Estimated by a model fitted to DFT

| compound | space group | system | theory | result |
|---|---|---|---|---|
| monoclinic ZrO2 | - | magnesium atom occupying a zirconium site paired with a nitrogen atom at an interstitial site | ML-predicted HSE06 | Fermi-level-dependent binding energy at the conduction band's bottom -0.62 eV |
| hexagonal GaN | - | B in place of one Ga atom paired with I substituting for N | ML-estimated HSE06 | binding energy of the pair in charge state 0 1.51 eV |
| Ga2O3 | - | Ni_Ga-V_Ga pair carrying total charge -2, β-phase | surrogate r2SCAN | long-range migration barrier 2.48 eV |
| SiC | P63mc | Re migration by the vacancy mechanism, 4H, on Si's site, paired with a vacancy of Si, charge -1 | ML-estimated r2SCAN | kinetic barrier to long-range diffusion 4.02 eV |